Predictions of a model fitted to DFT for possibly hypothetical materials (not first-principles results).

We ran ML-DFT-r2SCAN on the (011) facet of Hf4PtZn3 (space group Pmm2) and found that its r2SCAN-calculated nitrogen adsorption energy ΔE_N is -2.78 eV.
We ran ML-RPBE on the (110) facet of Ca7As3N2 (space group Cmmm) and found that its E_ads(H) from RPBE is -0.79 eV.
We ran ML-RPBE on the (201) facet of Y2Rh5CuSi2 (space group P4/mbm) and found that its CO adsorption energy (RPBE) is -1.88 eV.
When the (11-21) facet of Pd2Cu (space group P-62m) is calculated with ML-RPBE, the OH adsorption energy (RPBE) is 0.57 eV.